Predictions of a model fitted to DFT (not first-principles results):

* antimony in cobalt at 700 K: ML-r²SCAN GB segregation free energy -0.7 eV
* LaCrGeO5 in C2/c: ML-r²SCAN conduction-band effective mass 1.7 m_0
* tetragonal GdAl2B2 in I4/mmm, No. 139: ML-GGA-PBEsol resistivity ρ at 300 K 16 μΩ·cm
* cubic Th3ZrO8 in Pm-3m, No. 221, thorium interstitial migration, ion charge: 2, path: the easiest: ML-r²SCAN on a learned potential's paths migration barrier 2.1 eV
* non-crystalline gallium silicon oxide (Si/(Ga+Si) = 0.26): ML-r²SCAN with HSE06's shift (remark: a learned potential made the glass; this method failed a lab check) predicted band gap energy by the Tauc method 3.9 eV
* monoclinic K3Ni2SbO6 in C2/m, No. 12: ML-HSE predicted bandgap 4.3 eV
* Sc7Si6Pt2Se5 in Pmm2, (013) surface: ML-r²SCAN surface energy 0.9 J m-2
* Tb2GeH3 in Cmcm: ML-r²SCAN rigidity modulus 54 GPa
* La4SnGeN in Cmcm, (130) surface: ML-r²SCAN surface energy 0.8 J m-2
* crystalline Ti on amorphous ZrO2 with 7 O/nm² between them: ML-r²SCAN (remark: a learned potential made the glass) W_sep (unrelaxed) 4.1 J m-2
* bcc niobium, Sc at infinite dilution: ML-r²SCAN solution energy E_sol (elemental solute reference) 0.6 eV
* hexagonal Ti2AlC (0001) covered by cubic NbN (100): ML-r²SCAN+rVV10 (remark: this method failed a lab check) W_sep 3.7 J m-2
* tetragonal Na5Ca4V4O16Cl in I-4, No. 82: ML-HSE predicted bandgap 5.3 eV
* β-(InxGa1−x)2O3 (x = 0.125)/β-AlGaO3 heterojunction grown on β-Al0.5In0.5GaO3(010): an ML model of a dielectric-dependent hybrid with spin–orbit coupling (remark: this method failed a lab check) CBO (β-AlGaO3 − β-In0.25Ga1.75O3) 1.2 eV
* monoclinic silver pyrosilicate (Ag6Si2O7) in P2_1, No. 4: ML-r²SCAN and HSE06 static dielectric constant ε0 9
* hexagonal K6HgSe4 in P6_3mc, No. 186: ML-r²SCAN electronic contribution to the dielectric constant from r2SCAN 3.9
* Hf in Im-3m, dilute Ga solute: ML-r²SCAN solution energy E_sol (elemental solute reference) -0.6 eV
* P63mc InN(10-10) on R-3m RbTlO2(10-14): ML-r²SCAN+rVV10 (remark: this method failed a lab check) W_sep 1.2 J m-2
* amorphous Si₀.₉₁La₀.₀₉Ox: ML-r²SCAN (remark: a learned potential made the glass) ΔEf -3.0 eV/atom
* Na6UO6 in R-3, (0001) surface, from the bulk band edges: ML-HSE ionisation energy 4.1 eV
* Bi2O3 in P42/nmc, (110) surface: ML-r²SCAN ionisation energy 5.2 eV
* cubic Mg3NF3 (100) covered by hexagonal WC (10-10): ML-r²SCAN+rVV10 (remark: this method failed a lab check) W_sep 1.3 J m-2
* cubic ThHfMn4(311) in F-43m, No. 216: ML-RPBE E_ads(C) from RPBE 0.8 eV
* non-crystalline Te-S (11 at.% S, balance Te): ML-r²SCAN+rVV10 (remark: a learned potential made the glass) ρ 5.5 g/cm3
* Gd5Co2O12 in P1: ML-r²SCAN+U (remark: without LO-TO splitting) top zone-centre optical mode 651 cm-1
* monoclinic ZnPbF8 in C2/c, No. 15: ML-HSE predicted bandgap 3.0 eV
* orthorhombic BaLu2O4 in Pnma, No. 62: ML-r²SCAN static dielectric constant ε0 17
* rhombohedral NaCeTeS in R3m, No. 160: ML-r²SCAN+rVV10 conduction-band effective mass 18 m_0
* tetragonal YZr10Cu18Ir12(001) in P-4m2, No. 115: ML-RPBE E_ads of CO (RPBE) -1.6 eV
* orthorhombic K3AsSe4(021) in Pnma, No. 62: ML-r²SCAN surface energy 0.2 J m-2
* cubic gallium phosphide (GaP) in F-43m, No. 216, gallium-site sodium: an ML model of the study of a defect (r²SCAN, against HSE06's band edges) (remark: further charges may be stable) energy of formation of the defect with the Fermi energy at the gap centre, in the growth limit that favours it 2.4 eV
* Al2TiO5 in Cmcm, interstitial H, in the growth that favours it most: ML-r²SCAN with HSE06 band edges (remark: further charges may be stable) formation energy ΔEf with the Fermi level at the center of the bandgap 0.3 eV